Estimated by a model fitted to DFT

When Va$_{C}$-mediated Au$_{C}$ diffusion in rock-salt TaC is calculated with ML-DFT (r2SCAN), the migration barrier is 5.54 eV. We ran surrogate DFT (r2SCAN) on Va$_{O}$-mediated S$_{O}$ diffusion in garnet Y$_{3}$Al$_{5}$O$_{12}$ (charge state +2) and found that its migration barrier is 1.72 eV. When Va$_{O}$-mediated Cl$_{O}$ diffusion in zircon-type ZrSiO$_{4}$ (charge state +1) is calculated with ML-estimated DFT (r2SCAN), the migration barrier is 4.2 eV. We ran ML-estimated hybrid DFT (HSE06) on Va$_{O}$-mediated P$_{O}$ diffusion in rock-salt MgO (charge state +1) and found that its migration barrier is 2.92 eV. When diffusion of interstitial Ga in wurtzite AlN (charge state -1) is calculated with ML-predicted hybrid DFT (HSE06), the migration barrier is 1.31 eV. We ran ML-estimated DFT (r2SCAN) on Co migration by the interstitial mechanism in In2O3 [Ia-3] (bixbyite, charge 0) and found that its migration barrier is 0.59 eV. When Va$_{B}$-mediated Nb$_{B}$ diffusion in zinc-blende BAs (charge state +1) is calculated with ML-estimated DFT (r2SCAN), the migration barrier is 4.04 eV. We ran ML-predicted DFT (r2SCAN) on Va$_{O}$-mediated Te$_{O}$ diffusion in wurtzite BeO (charge state +2) and found that its migration barrier is 4.62 eV. When diffusion of interstitial Cu in orthorhombic YF$_{3}$ (charge state +1) is calculated with surrogate DFT (r2SCAN), the migration barrier is 1.09 eV. We ran ML-DFT (r2SCAN) on Va$_{Ni}$-mediated Ga$_{Ni}$ diffusion in orthorhombic NiSi and found that its migration barrier is 2.46 eV. When diffusion of interstitial F in zinc-blende ZnS (charge state +1) is calculated with ML-predicted DFT (r2SCAN), the migration barrier is 1.24 eV. We ran ML-DFT (r2SCAN) on Va$_{Nb}$-mediated Au$_{Nb}$ diffusion in bcc Nb and found that its migration barrier is 1.25 eV.